Estimates for ideal, clean interfaces

- hexagonal Ho(10-10) on tetragonal BaO2(110): surrogate r2SCAN+rVV10 (remark: this method failed a lab check: work of separation) ideal work of separation (W_sep) 4.3 J/m²